# A fitted model's guesses

[ML-HSE06 on a learned potential's paths] cubic SnSr2 in Fm-3m, Sn_i migration, path: the easiest: migration energy = 0.87 eV
[ML-HSE06 on a learned potential's paths] Sc5Mo2O12 in C2, Sc migration by the vacancy mechanism, charge: 3, path: the easiest: migration energy = 2.23 eV
[ML-HSE06 on a learned potential's paths] monoclinic PbOHBr in C2/m, O diffusion via vacancies, ion charge: -2, path: the easiest: migration energy = 0.60 eV
[ML-r2SCAN on a learned potential's paths] monoclinic ordered Mg0.5Hg0.5As2 in C2, Hg diffusion via vacancies, ion charge: 2, path: the easiest: migration energy = 0.90 eV